ML estimates for known or invented materials (not first-principles results).

ML-hybrid DFT (HSE06) run on Ca3In2Si3O12 in Ia-3d, Zn on In's site (remark: further charges may be stable) finished: (0/-1) defect level above the top of the valence band = 0.9 eV
ML-DD-RSH-CAM run on Ga2BaGe2O8 in P21/c, #14, Cl-for-O substitution (remark: further charges may be stable) finished: (0/-1) defect level above the top of the valence band = 6.3 eV
ML-r²SCAN with HSE06 band edges run on Ho3AgGe2O8F2 in C2/c, #15, vacancy on the Ag sublattice (remark: further charges may be stable; 4f levels left out) finished: (0/-1) defect level above the top of the valence band = 1.2 eV
ML-hybrid DFT (HSE06) run on BOF in P21/c, F vacancy (remark: further charges may be stable) finished: (0/-1) defect level above the top of the valence band = 6.9 eV
ML-hybrid DFT (HSE06) run on GaCaP in Pna21, #33, C-for-P substitution (remark: further charges may be stable) finished: (0/-1) defect level above the top of the valence band = 0.0 eV
ML-r²SCAN+rVV10 with HSE06 band edges run on Sc2BiSbAs2S12 in P1, C on Sb's site (remark: further charges may be stable) finished: (0/-1) defect level above the top of the valence band = 0.9 eV
ML-DD-RSH-CAM run on MgGeAsP in Cc, #9, Nb-for-Ge substitution (remark: further charges may be stable) finished: (0/-1) defect level above the top of the valence band = 1.5 eV
ML-hybrid DFT (HSE06) run on CaZn(HfO3)2 in R-3, Ni on Ca's site (remark: further charges may be stable) finished: (0/-1) defect level above the top of the valence band = 4.6 eV
ML-hybrid DFT (HSE06) run on Li2Pt(IO3)6 in P3, Zn on Li's site (remark: further charges may be stable) finished: (0/-1) defect level above the top of the valence band = 2.7 eV
ML-r²SCAN with HSE06 band edges run on Al2CaO4-II, Mg-for-Al substitution (remark: further charges may be stable) finished: (0/-1) defect level above the top of the valence band = 1.8 eV
ML-hybrid DFT (HSE06) run on AuPS4 in P-1, Pd on Au's site (remark: further charges may be stable) finished: (0/-1) defect level above the top of the valence band = 1.2 eV
ML-hybrid DFT (HSE06) run on W2LaBaON5 in Cm, #8, vacancy on the La sublattice (remark: further charges may be stable) finished: (0/-1) defect level above the top of the valence band = 0.5 eV
ML-r²SCAN with HSE06 band edges run on Ca3Al3NbSi2O14 in P321, Si vacancy (remark: further charges may be stable) finished: (0/-1) defect level above the top of the valence band = 2.6 eV
ML-hybrid DFT (HSE06) run on double perovskite TiMgLa2O6, N-for-O substitution (remark: further charges may be stable) finished: (0/-1) defect level above the top of the valence band = 1.8 eV
ML-hybrid DFT (HSE06) run on MoSeS in P63mc, #186, Nb-for-Mo substitution (remark: further charges may be stable) finished: (0/-1) defect level above the top of the valence band = 0.1 eV
ML-hybrid DFT (HSE06) run on SnCsSe3 in P-1, #2, vacancy on the Se sublattice (remark: further charges may be stable) finished: (0/-1) defect level above the top of the valence band = 1.8 eV
ML-hybrid DFT (HSE06) run on AuRbSe in Cmcm, #63, N-for-Se substitution (remark: further charges may be stable) finished: (0/-1) defect level above the top of the valence band = 1.8 eV
ML-r²SCAN with HSE06 band edges run on TiCdCu2Se2S2 in C2, #5, Al-for-Ti substitution (remark: further charges may be stable) finished: (0/-1) defect level above the top of the valence band = 0.1 eV
ML-r²SCAN+rVV10 with HSE06 band edges run on GeSe2 in P21/c, #14, As-for-Se substitution (remark: further charges may be stable) finished: (0/-1) defect level above the top of the valence band = 1.4 eV
ML-hybrid DFT (HSE06) run on AlGa7Sb8 in F-43m, #216, Mg-for-Al substitution (remark: further charges may be stable) finished: (0/-1) defect level above the top of the valence band = 0.0 eV
ML-hybrid DFT (HSE06) run on Rb2GeTeS2 in C2/m, #12, vacancy on the Rb sublattice (remark: further charges may be stable) finished: (0/-1) defect level above the top of the valence band = 0.5 eV
ML-r²SCAN with HSE06 band edges run on CuScO2 in R-3m, N on O's site (remark: further charges may be stable) finished: (0/-1) defect level above the top of the valence band = 0.7 eV
ML-hybrid DFT (HSE06) run on SbPO4 in P21/m, #11, C-for-O substitution (remark: further charges may be stable) finished: (0/-1) defect level above the top of the valence band = 2.3 eV
ML-hybrid DFT (HSE06) run on BaSm2SnWO8 in Cm, interstitial O (remark: further charges may be stable; 4f levels left out) finished: (0/-1) defect level above the top of the valence band = 1.1 eV
ML-r²SCAN with HSE06 band edges run on CuZn2AlS4 in I-42m, Mo on Al's site (remark: further charges may be stable) finished: (0/-1) defect level above the top of the valence band = 2.5 eV
ML-r²SCAN with HSE06 band edges run on SnAu2Se3 in Cc, #9, interstitial Sn (remark: further charges may be stable) finished: (0/-1) defect level above the top of the valence band = 1.1 eV
ML-r²SCAN with HSE06 band edges run on IrSbS in Pca21, #29, As-for-S substitution (remark: further charges may be stable) finished: (0/-1) defect level above the top of the valence band = 0.1 eV
ML-r²SCAN+rVV10 with HSE06 band edges run on Ga4AlSb5 in R3m, N on Sb's site (remark: further charges may be stable) finished: (0/-1) defect level above the top of the valence band = 0.7 eV
ML-hybrid DFT (HSE06) run on In4SbP3 in P-43m, As on Sb's site (remark: further charges may be stable) finished: (0/-1) defect level above the top of the valence band = 1.2 eV
ML-r²SCAN+rVV10 with HSE06 band edges run on Ge2TeSe in Pm, #6, Cl-for-Se substitution (remark: further charges may be stable) finished: (0/-1) defect level above the top of the valence band = 0.2 eV
ML-hybrid DFT (HSE06) run on Y3GaS6 in Cmc21, Ga on S's site (remark: further charges may be stable) finished: (0/-1) defect level above the top of the valence band = 2.3 eV